Approximate values from a learned model (not first-principles results)

With ML-r2SCAN+rVV10 with HSE06 band edges, we obtain for monolayer PbI2 on Au(100) (remark: this method failed a lab check) an electron barrier of 0.2 eV.
With ML-r2SCAN, we obtain for Co1 Mg2 Ni1 Zn2 in P2/m, #10 a formation energy of -0.1 eV/atom.
With ML-HSE06, we obtain for Cr10 Mn10 O29 in Pmmm, #47 a predicted band gap of 1.3 eV.
With ML-r2SCAN, we obtain for KLiCa3ZnP14O40 in P21/c a static dielectric constant of 5.8.
With ML-r2SCAN+rVV10 with HSE06 band edges, we obtain for Al<sub>5</sub>C<sub>3</sub>N(0001) [P6<sub>3</sub>/mmc] covered by silver(110) [Fm-3m] (remark: this method failed a lab check) an electron barrier of 0.7 eV.
With ML-HSE06, we obtain for I replacing O in Ge1 O3 Pd1 in C2/m, #12 (remark: further charges may be stable) a transition level above valence band (+1/0) of 2.1 eV.
Calculations on Sn23SbS48 in C2 with ML-r2SCANh yield a formation energy of -0.4 eV/atom.
With ML-r2SCAN, we obtain for the crystalline Mo<sub>3</sub>FeN<sub>4</sub>/a-ZrO<sub>2</sub> interface (remark: a learned potential made the glass) a unrelaxed work of separation of 2.2 J/m².
With ML-r2SCAN+rVV10, we obtain for Si<sub>3</sub>Ge(112) [P-4m2] [diamond structure (110)]/ScPtSb(110) [F-43m] (remark: this method failed a lab check) a work of separation of 1.9 J/m².
With ML-HSE06, we obtain for Cd2 Rb2 S1 Te2 in C2/m, #12 a predicted band gap of 2.4 eV.
With ML-r2SCAN, we obtain for Ni1 Rh6 Zn1 in C2/m, #12 a predicted band gap of 0.0 eV.
With ML-r2SCAN+rVV10 with HSE06 band edges, we obtain for Sb replacing Ge in Ge1 S3 Si1 in P2<sub>1</sub>/c, #14 (remark: further charges may be stable) a transition level above valence band (0/-1) of 1.9 eV.
With ML-r2SCAN with HSE06's shift, we obtain for amorphous Ge24Sb5Te71 (remark: a learned potential made the glass; this method failed a lab check) a predicted Tauc gap of 0.5 eV.
With ML-r2SCAN, we obtain for Al1 Cu2 Zn1 in Fm-3m, #225 a plasma frequency of 8.5 eV.
Calculations on Ca1 Se3 Zr1(101) in Pnma, #62 with ML-r2SCAN+rVV10 yield a surface energy of 0.6 J/m2.
Calculations on Cu<sub>3</sub>Au(111)/monolayer molybdenum ditelluride with ML-r2SCAN+rVV10 yield a unrelaxed work of separation of 0.9 J/m².